Surrogate-model predictions

Calculations on Fm-3m Pd(100) on Pm-3m TiRu(100) with ML-estimated r2SCAN+rVV10 yield a work of separation of 5.46 J/m².
With ML-estimated r2SCAN+rVV10, we obtain for Pnma HfSi(001) on Fm-3m Ca(110) a work of separation of 1.67 J/m².
With ML-estimated r2SCAN+rVV10, we obtain for full-Heusler Co<sub>2</sub>MnSn(100)/body-centered cubic Mo(100) a work of separation of 4.89 J/m².
Calculations on hexagonal MgB<sub>2</sub>(10-11)/trigonal Ag<sub>2</sub>F(01-11) with ML-estimated r2SCAN+rVV10 yield a work of separation of 2.16 J/m².
Calculations on rhombohedral RbTbSe<sub>2</sub>(10-14)/cubic CeO<sub>2</sub>(111) with ML-estimated r2SCAN+rVV10 yield a work of separation of 0.62 J/m².
With ML-estimated r2SCAN+rVV10, we obtain for cubic TiN(100)/NaCl-type PaN(100) a work of separation of 1.99 J/m².
Calculations on P63/mmc Ti(10-10) on Pm-3m ScAl3(100) with ML-estimated r2SCAN+rVV10 yield a work of separation of 3.83 J/m².
With ML-estimated r2SCAN+rVV10, we obtain for TaN(11-20) [P-6m2]/rhombohedral NaNO<sub>3</sub>(10-11) (remark: this method failed a lab check: work of separation) a work of separation of 1.85 J/m².
Calculations on F-43m SiC(110) on Pa-3 PtAs2(110) with ML-estimated r2SCAN+rVV10 yield a work of separation of 3.25 J/m².
With ML-estimated r2SCAN+rVV10, we obtain for I4/mcm Mo5Si3(110) on I4/mcm CuAl2(110) a work of separation of 3.31 J/m².
Calculations on face-centered cubic Al(110)/cubic BaSe(100) with ML-estimated r2SCAN+rVV10 (remark: this method failed a lab check: work of separation) yield a work of separation of 0.51 J/m².
Calculations on orthorhombic HfSi(001)/hexagonal ZrB<sub>2</sub>(11-20) with ML-estimated r2SCAN+rVV10 yield a work of separation of 2.86 J/m².